Machine-learning estimates, not calculations

monoclinic NbSb$_2$(001)/tetragonal Tb$_2$O$_2$Te(103) by estimated r²SCAN+rVV10 (remark: this method failed a lab check: work of separation) → W$_{sep}$ 1.39 J m⁻²
C2/m NbSb2(001) on P-1 CaGe2O5(10-1) by estimated r²SCAN+rVV10 (remark: this method failed a lab check: work of separation) → W$_{sep}$ 2 J m⁻²